Wherever a method is named below, the value is a machine-learned estimate of what it would give, not a calculation or measurement. Some random noise has been added.

Turning to a vacancy left by a missing Mo atom with the Te_Se substitutional defect as its nearest neighbour in monolayer MoSe2, the estimated HSE06 neutral-pair binding energy (positive when the pair is more stable than its separate neutral parts) amounts to 0.9 eV.
The pair binding energy (neutral charge states, negative if unbound) that estimated HSE06 assigns to a defect pair in Ge (Fd-3m) with substitutional Li on the Ge site next to Sr on the Ge sublattice is about 2.3 eV.
With the estimated r2SCAN functional, the segregation energy (energy change on moving the dopant from inside the semiconductor to its most stable interface site) for the N-on-Si substitution at the plane of contact between ZrMo2 (relaxed from COD 1522745) and Si(001) (remark: an idealized interface) works out to about -2.8 eV.
For the defect-defect binding energy for the In-on-W substitution and an added Au atom on top of the layer on neighbouring sites in monolayer WS2 (remark: all defects neutral), the estimated HSE06 value is 1.7 eV.
Density functional theory with estimated r2SCAN puts the segregation energy (negative when the best interface site is more stable than a site inside the semiconductor) for the Zn interstitial at the interface between YPt2 and Si(110) (remark: an idealized interface) at -1.2 eV.
Here the film-substrate work of separation (including relaxation, with the impurity remaining on the surface where it is more stable) for the W(110)/ThO2(111) (fluorite structure) stack with 9.2 atoms/nm² of H between the layers (remark: this method failed a lab check: a work of adhesion's change between two substrates) is given by estimated r2SCAN+rVV10 as 0.8 J/m2.
For a system consisting of the As-on-S substitution directly beside Bi substituting for S in monolayer WS2, the estimated HSE06 pair binding energy (neutral charge states, negative if unbound) is about 0.7 eV.
As for spinel-type MgAl2O4(001) coated with Sc(0001), with 7.7e14 atoms/cm² of N at the boundary (remark: not checked against measurements), the relaxed separation work (lower of the values for leaving the impurity on the film or on the substrate) with estimated r2SCAN comes out at 1.18 J/m2.
The predicted work of separation (relaxed separated slabs minus the joined interface, per unit area, with the impurity on its preferred side) for Ir(001) on bixbyite-type Y2O3(110) with S at a dose of 2.5e14 cm^-2 trapped beneath the film (remark: this method failed a lab check: a work of adhesion's change between two substrates), using estimated r2SCAN+rVV10, is 1.3 J/m².
